Machine-learning estimates for real and hypothetical materials (not first-principles results).

[ML-r²SCAN+rVV10] melt-quenched amorphous In-Zn-Hf-O (cation ratio In:Zn:Hf = 63:32:5) (remark: a learned potential made the glass): gravimetric density = 6.75 g/cm^3
[ML-r²SCAN] a-Co-Nb-Ni (29 at.% Nb and 24 at.% Ni, balance Co) (remark: a learned potential made the glass): gravimetric density = 8.93 g/cm^3
[ML-r²SCAN+rVV10] melt-quenched amorphous In-Zn-Ge-O (cation ratio In:Zn:Ge = 85:8:7) (remark: a learned potential made the glass): gravimetric density = 6.67 g/cm^3
[ML-r²SCAN+rVV10] amorphous Hf45Zr34Mg21 oxide (remark: a learned potential made the glass): gravimetric density = 7.10 g/cm^3
[ML-r²SCAN+rVV10] melt-quenched amorphous Al-Ti-Sr-O (cation ratio Al:Ti:Sr = 77:12:11) (remark: a learned potential made the glass): gravimetric density = 3.40 g/cm^3
[ML-r²SCAN+rVV10] amorphous In72Co15W13 oxide (remark: a learned potential made the glass): gravimetric density = 6.85 g/cm^3
[ML-r²SCAN+rVV10] melt-quenched amorphous Se-Ge-Te (36 at.% Ge and 18 at.% Te, balance Se) (remark: a learned potential made the glass): gravimetric density = 4.63 g/cm^3
[ML-r²SCAN+rVV10] melt-quenched amorphous Si-K-P-O (cation ratio Si:K:P = 44:38:18) (remark: a learned potential made the glass): gravimetric density = 2.37 g/cm^3
[ML-r²SCAN+rVV10] melt-quenched amorphous Se-Ge-As (45 at.% Ge and 5 at.% As, balance Se) (remark: a learned potential made the glass): gravimetric density = 4.70 g/cm^3
[ML-r²SCAN+rVV10] amorphous Sn43Ga32In25 oxide (remark: a learned potential made the glass): gravimetric density = 6.34 g/cm^3
[ML-r²SCAN+rVV10] amorphous Sb57Si13Te30 (remark: a learned potential made the glass): gravimetric density = 5.61 g/cm^3
[ML-r²SCAN+rVV10] melt-quenched amorphous Ta-Ti-W-O (cation ratio Ta:Ti:W = 73:20:7) (remark: a learned potential made the glass): gravimetric density = 6.81 g/cm^3